Surrogate-model predictions

At the ML-HSE level, interstitial vanadium neighboring interstitial iron in diamond cubic silicon (No. 227) shows a binding energy (positive if they attract) (Fe_i(0) + vanadium_i(0) → Fe_i–vanadium_i(0)) of 0.74 eV.